Estimates from a network trained on simulations for known or invented materials (not calculations).

With ML-DFT-r2SCAN, we obtain for Gd3Si2O8Cl (Ima2) a G of 60 GPa. With ML-DFT-r2SCAN, we obtain for BaCaAl2Zn4 (P4/m) an E_f of -0.25 eV atom⁻¹.